Estimated by a model fitted to DFT

| compound | symmetry | case | theory | result |
|---|---|---|---|---|
| α-Al2O3 | - | Zr at a site normally held by Al paired with a single Fe atom replacing Al at nearest-neighbour distance | ML-predicted HSE06 | binding energy associated with Fe_Al(-1) + Zr_Al(0) → Fe_Al–Zr_Al(-1) 0.84 eV |
| α-quartz SiO2 | P3221 | nearest-neighbour configuration of the Cu interstitial and one Li atom in an interstitial position | ML-predicted HSE06 | binding energy evaluated at the valence band's top -1.48 eV |
| bulk 2H-MoS2 | - | first-neighbour pair formed by Ni substituting for Mo and a single H interstitial | ML-predicted HSE06 | binding energy (positive if they attract) (Ni_Mo(-1) + H_i(0) → Ni_Mo–H_i(-1)) 1.42 eV |
| α-SnO | - | Ga occupying one Sn site adjacent to Ge on the Sn sublattice | estimated HSE06 | binding energy of the +1 complex 0.02 eV |
| diamond cubic Si | - | palladium substituting for silicon beside substitutional indium on the silicon sublattice | surrogate HSE06 | energy released by the reaction In_Si(0) + Pd_Si(+1) → In_Si–Pd_Si(+1) 1.31 eV |
| HfSiO4 | I41/amd | complex of W substituting for Hf and a F atom at an interstitial site | ML-HSE06 | binding energy (positive if they attract) (W_Hf(+2) + F_i(0) → W_Hf–F_i(+2)) -0.03 eV |
| rutile SnO2 | P42/mnm | Sn monovacancy paired with a single Ag atom replacing Sn at nearest-neighbour distance | estimated HSE06 | association energy for Ag_Sn(-3) + v_Sn(0) → Ag_Sn–v_Sn(-3) 1.3 eV |
| cubic BN | - | O on N's site next to interstitial Li | ML-predicted HSE06 | reaction energy gain for O_N(-1) + Li_i(+1) → O_N–Li_i(0) 2.42 eV |
| anatase TiO2 | I41/amd | Be on Ti's site next to N on O's site | ML-predicted HSE06 | binding energy associated with Be_Ti(-2) + N_O(-1) → Be_Ti–N_O(-3) -0.24 eV |
| quartz-type GeO2 | - | complex of boron replacing a germanium atom and lanthanum in place of one germanium atom | ML-estimated HSE06 | defect-pair binding energy for B_Ge(0) + La_Ge(+2) → B_Ge–La_Ge(+2) 1.83 eV |
| wurtzite GaN | - | nearest-neighbour pair of a single Li atom replacing Ga and the P-on-Ga substitution | surrogate HSE06 | Fermi-level-dependent binding energy at mid-gap 2.12 eV |
| monoclinic Ga2O3 | - | Se substituting for O and the N_O substitutional defect on neighbouring sites | ML-estimated HSE06 | binding energy (positive if they attract) (N_O(+3) + Se_O(+2) → N_O–Se_O(+5)) -0.22 eV |
| bulk 2H-WSe2 | - | extra, interstitial H atom beside substitutional Sn on the W sublattice | ML-HSE06 | binding energy in the neutral charge state 1.44 eV |
| 4H-SiC | P63mc | Be on Si's site next to Sn on C's site | ML-HSE06 | E_B (neutral) 3.38 eV |
| C | Fd-3m | Al on C's site next to Hf on C's site | ML-predicted HSE06 | Fermi-level-dependent binding energy at the conduction band's bottom -1.48 eV |
| cubic Sc2O3 | Ia-3 | nearest-neighbor pair of Nb at a Sc site and Cl on the O site | ML-predicted HSE06 | charge-neutral pair binding energy 0.82 eV |
| hexagonal La2O3 | P-3m1 | B on La's site next to Ge on La's site | ML-predicted HSE06 | fixed-charge binding energy for B_La(0) + Ge_La(-3) → B_La–Ge_La(-3) 0.72 eV |
| monoclinic HfO2 | P21/c | nearest-neighbour configuration of the Be_i defect and the Fe_Hf substitutional defect | surrogate HSE06 | binding energy in the neutral charge state 6.17 eV |
| germanium | - | hydrogen interstitial beside tellurium at a germanium site | ML-HSE06 | binding energy (Fermi level at the conduction band's bottom) 1.3 eV |
| sinoite (Si2N2O) | - | complex of substitutional Be on the Si sublattice and a V_Si vacancy | ML-predicted HSE06 | binding energy with pair and constituents neutral 2.28 eV |
| rock-salt MgO | - | O vacancy next to an extra, interstitial F atom | surrogate HSE06 | binding energy (Fermi level at the valence band's top) 0.89 eV |
| zinc-blende GaSb | - | first-neighbour pair formed by Zr on the Ga sublattice and an interstitial H atom | surrogate HSE06 | association energy for Zr_Ga(+1) + H_i(+1) → Zr_Ga–H_i(+2) -0.07 eV |
| zinc-blende ZnSe | - | interstitial nitrogen beside a C_Se substitution | ML-predicted HSE06 | neutral complex dissociation energy 2.35 eV |
| Hf0.5Zr0.5O2 in hafnia's polar orthorhombic form, with Hf and Zr in alternate (001) planes | - | Ta on Hf's site next to W on Hf's site | ML-estimated HSE06 | energy lowering upon pairing, Ta_Hf(+1) + W_Hf(+1) → Ta_Hf–W_Hf(+2) 0.05 eV |
| zinc-blende GaAs | - | nearest-neighbour pair of Ag at a site normally held by Ga and a single Zn atom replacing Ga | ML-HSE06 | binding energy with pair and constituents neutral 0.17 eV |
| wurtzite AlN | - | complex of Zn in place of one Al atom and an O_i interstitial | surrogate HSE06 | binding energy (positive if they attract) (Zn_Al(-1) + O_i(-2) → Zn_Al–O_i(-3)) -0.91 eV |
| ZB InP | - | interstitial Ni beside N substituting for P | ML-estimated HSE06 | E_B (neutral) 0.3 eV |
| cubic GaP | - | first-neighbour pair formed by the N_P substitutional defect and Na at an interstitial site | estimated HSE06 | binding energy with the Fermi level at mid-gap -0.03 eV |
| bixbyite In2O3 | - | N substituting for O and the Ca_In substitutional defect side by side | surrogate HSE06 | binding energy evaluated at mid-gap 1.83 eV |
| zinc-blende CdTe | - | substitutional Fe on the Cd site as a nearest neighbour of one C atom in an interstitial position | ML-predicted HSE06 | binding energy (positive if they attract) (Fe_Cd(0) + C_i(+2) → Fe_Cd–C_i(+2)) 0.4 eV |
| In0.5Ga0.5As, with In and Ga in alternate (001) planes (the real alloy is mostly random) | - | single Ca atom replacing Ga as a nearest neighbour of Fe occupying one In site | ML-estimated HSE06 | energy lowering upon pairing, Ca_Ga(-1) + Fe_In(0) + h⁺ → Ca_Ga–Fe_In(0) 0.28 eV |
| wurtzite ZnO | - | complex of an interstitial H atom and C occupying one O site at nearest-neighbour separation | ML-predicted HSE06 | binding energy with pair and constituents neutral 1.97 eV |